SrSnO3/YInO3 on PbZr0.25Sn0.75O3(001) by an ML model of a dielectric-dependent hybrid + SOC (remark: this method failed a lab check) => band offset VBM(SrSnO$_3$) − VBM(YInO$_3$) -0.71 eV
Mg$_3$Hf$_2$ZrN$_6$ (space group C2/m, no. 12), (131)-oriented surface, from the bulk band edges by ML-r2SCAN => ionisation energy 4.29 eV
TiO$_2$ (001) (anatase type)/Os (0001) interface by ML-r2SCAN+rVV10 with HSE06 band edges => Φ$_{Bn}$ 0.48 eV
Ce$_{12}$H$_{14}$Cl$_4$N$_4$O$_2$Pt (space group P$\bar{1}$, no. 2) by ML-r2SCAN+rVV10 => K$_0$ 59 GPa
Mg$_3$Ti$_3$Ru$_4$Rh$_3$ (space group Cmcm, no. 63) by ML-r2SCAN => rigidity modulus 85 GPa
Ag$_2$HgCd$_2$ (space group I4/mmm, no. 139), (001)-oriented surface by ML-r2SCAN+rVV10 => surface energy σ 0.84 J m-2
Re(0001) on Ti2N(101) (anti-rutile structure) by ML-r2SCAN+rVV10 (remark: this method failed a lab check) => ideal work of separation 3.71 J m-2
CaAu$_5$ on a GaAs (110) substrate by ML-r2SCAN => interfacial energy 0.32 J m-2